Tl2MoO6 (Aea2) by ML-r2SCAN -> electronic dielectric permittivity εel (r2SCAN meta-GGA) 6.42